Estimated by a model fitted to DFT

## diamond-cubic Ge in Fd-3m, Bi on Ge's site next to O on Ge's site
ML-estimated DFT-HSE06 results
Eb for neutral pair from neutral constituents (energy cost of separating the pair): 1.49 eV

## 4H-silicon carbide, Co-Te pair (Co(i)–Te(C))
ML-DFT-HSE06 results
Eb for (Te(C)–Co(i))[3+] from Te(C)[2+] + Co(i)[1+] (energy cost of separating the pair): -0.91 eV

## 2H-MoS2 in P63/mmc, Sn on Mo's site next to a vacancy of Mo
ML-predicted DFT-HSE06 results
remark: shallow levels aren't counted
(2-/3-) thermodynamic transition level above the valence band edge: 1.16 eV

## monoclinic HfO2 in P21/c, Sn on Hf's site next to interstitial Ni
estimated DFT-HSE06 results
remark: shallow levels aren't counted
(2+/1+) thermodynamic transition level above the valence band edge: 2.23 eV

## sapphire (aluminum oxide), O-Sn pair (O(i)–Sn(Al))
ML-estimated DFT-HSE06 results
Eb for Fermi energy at mid-gap (energy cost of separating the pair): 0.93 eV

## diamond cubic Si in Fd-3m, interstitial Cr next to interstitial Cr
estimated DFT-HSE06 results
remark: shallow levels aren't counted
(1+/0) thermodynamic transition level above the valence band edge: 0.99 eV

## A-type lanthana, N-Cl pair (N(O)–Cl(O))
estimated DFT-HSE06 results
remark: shallow levels aren't counted
(5+/3+) thermodynamic transition level above the valence band edge: 1.59 eV

## C-type yttria, vacancy-Li pair (V(O)–Li(Y))
surrogate DFT-HSE06 results
Eb for (Li(Y)–V(O))[2-] from Li(Y)[2-] + V(O)[0] (energy cost of separating the pair): 0.26 eV

## bixbyite scandia, vacancy-Hf pair (V(O)–Hf(Sc))
ML-DFT-HSE06 results
remark: shallow levels aren't counted
(1-/2-) thermodynamic transition level above the valence band edge: 5.61 eV

## zinc-blende gallium arsenide in F-43m, Zr-Zr pair (Zr(Ga)–Zr(Ga))
ML-predicted DFT-HSE06 results
Eb for Fermi energy at mid-gap (energy cost of separating the pair): -0.25 eV

## HZO in Pc, Cr-W pair (Cr(i)–W(Hf)), chemically ordered alloy
surrogate DFT-HSE06 results
Eb for Fermi energy at mid-gap (energy cost of separating the pair): 0.21 eV

## wurtzite aluminum nitride in P63mc, Cl-C pair (Cl(N)–C(N))
surrogate DFT-HSE06 results
Eb for (C(N)–Cl(N))[2+] from C(N)[0] + Cl(N)[2+] (energy cost of separating the pair): 0.23 eV

## quartz-type germania, S-Cd pair (S(O)–Cd(Ge))
surrogate DFT-HSE06 results
Eb for (Cd(Ge)–S(O))[1-] from Cd(Ge)[1-] + S(O)[0] (energy cost of separating the pair): 1.77 eV

## wurtzite gallium nitride in P63mc, vacancy-vacancy pair (V(Ga)–V(Ga))
ML-estimated DFT-HSE06 results
remark: shallow levels aren't counted
(1+/0) thermodynamic transition level above the valence band edge: 0.5 eV

## monoclinic zirconium dioxide, Cd-Be pair (Cd(Zr)–Be(Zr))
ML-estimated DFT-HSE06 results
Eb for neutral pair from neutral constituents (energy cost of separating the pair): 1.37 eV

## c-indium(III) oxide, Li-vacancy pair (Li(i)–V(O))
estimated DFT-HSE06 results
remark: shallow levels aren't counted
(3+/2+) thermodynamic transition level above the valence band edge: 2.25 eV

## zinc-blende indium phosphide, vacancy-Na pair (V(In)–Na(In))
ML-predicted DFT-HSE06 results
Eb for neutral pair from neutral constituents (energy cost of separating the pair): 1.48 eV

## wurtzite ZnO in P63mc, B on Zn's site next to Re on Zn's site
ML-DFT-HSE06 results
Eb for (B(Zn)–Re(Zn))[3+] from B(Zn)[1+] + Re(Zn)[2+] (energy cost of separating the pair): -0.58 eV

## alpha-quartz silica in P3221, Li-C pair (Li(Si)–C(O))
estimated DFT-HSE06 results
Eb for neutral pair from neutral constituents (energy cost of separating the pair): 6.4 eV

## β-Ga2O3 in C2/m, F on O's site next to Nb on Ga's site
ML-DFT-HSE06 results
remark: shallow levels aren't counted
(2+/1+) thermodynamic transition level above the valence band edge: 3.03 eV

## IGZO in P2/m, Te-Fe pair (Te(O)–Fe(Ga)), chemically ordered alloy
surrogate DFT-HSE06 results
Eb for neutral pair from neutral constituents (energy cost of separating the pair): 0.29 eV